Throughout this document, values are a machine-learned model's estimates of what the named functional would produce, not calculations or measurements. Some random noise has been added.

For a system consisting of Sb(0001) on C54-type TiSi2(001) with O at an areal density of 4.4 nm^-2 trapped beneath the film (remark: this method has passed no lab check, and failed one on pairs that react), the ML-estimated r2SCAN+rVV10 relaxed separation work is 0.6 J/m2.
For reference, the ML-estimated r2SCAN dopant segregation energy (best interface site relative to the semiconductor interior, negative if the interface is preferred) for an interstitial Nb atom at the interface of ZrGe on Si(111) (remark: an idealized interface) is -1.5 eV.
For the work of separation after relaxation of the CoAl(110)/C54-type TiSi2(001) boundary decorated with 1/4 ML of F (remark: not checked against measurements), ML-estimated r2SCAN yields 1.7 J/m2.
[ML-estimated r2SCAN+rVV10] The relaxed separation energy per unit area for the TiN(001)/rhombohedral perovskite-type LaAlO3(11-20) boundary decorated with a sheet density of 8.7e14 S atoms per cm² (remark: this method failed a lab check: a work of adhesion's change between two substrates) is about 0.4 J/m2.
[ML-estimated r2SCAN+rVV10] The relaxed film-substrate work of separation for an interface holding 9.6e14 O atoms per square centimetre between Rh(111) and MgO(110) (rock salt structure) (remark: this method failed a lab check: a work of adhesion's change between two substrates) is 1.6 J/m2.
We report the ML-estimated HSE06 pairing energy (isolated neutral defects minus neutral pair, positive if bound) for Pd at a site normally held by Si adjacent to an extra Zr atom between lattice sites in Si (Fd-3m) as 1.9 eV.
